A fitted model's guesses for materials that may not exist (not first-principles results)

At the ML-r²SCAN with hybrid band edges level, a-SnS2/Si (remark: a learned potential made the glass; this method failed a lab check) shows a conduction band discontinuity (SnS2 minus Si) of 0.25 eV.

At the ML-r²SCAN+rVV10 level, cubic MgAg(100)/orthorhombic AgCuS(110) (remark: this method failed a lab check) shows a W_sep of 1.64 J m⁻².

At the ML-r²SCAN with HSE06 band edges level, N on O's site in Ba2ZrTiO6 (Fm-3m) (remark: further charges may be stable) shows a (0/−) acceptor level above the valence band of 1.61 eV.

At the ML-r²SCAN+rVV10 with HSE06 band edges level, cubic CdS(110) on cubic NbFeSb(110) shows a VBO (CdS − NbFeSb) of -1.63 eV.

At the ML model of a dielectric-dependent hybrid + spin-orbit coupling level, the interface of β-Al0.5In0.25Ga1.25O3 with β-In0.5Al0.5GaO3, pseudomorphic on β-In0.25Ga1.75O3(010) (remark: this method failed a lab check) shows a CBO (β-Al0.5In0.5GaO3 − β-Al0.5In0.25Ga1.25O3) of -0.28 eV.

At the ML-DFT (r2SCAN) level, MgK2I2Br2 (I4/mmm, tetragonal) shows an enthalpy of formation of -1.68 eV atom⁻¹.

At the ML-hybrid DFT (HSE06) level, V5Se4S4 (P-1, triclinic) shows an estimated VBM–CBM gap of 0.33 eV.

According to ML-r²SCAN+rVV10, trigonal Pr2O2S(01-11)/orthorhombic NiSi(011), fit 2 (remark: this method failed a lab check) has a W_sep of 1.35 J m⁻².

At the ML-r²SCAN+rVV10 level, Cd2ZnBaBSe9 (C2/c, monoclinic) shows an enthalpy of formation of -0.65 eV atom⁻¹.

According to ML-hybrid DFT (HSE06), BiSn3AlTeO9 (C2/c, monoclinic) has an estimated VBM–CBM gap of 2.54 eV.

At the ML-DFT (r2SCAN) level, Co6InSb4P12 (P312, trigonal) shows a modulus of rigidity (G) of 68 GPa.

At the ML-hybrid DFT (HSE06) level, ZnFe4Hg3As4 (I4/mmm) shows an estimated VBM–CBM gap of 0.00 eV.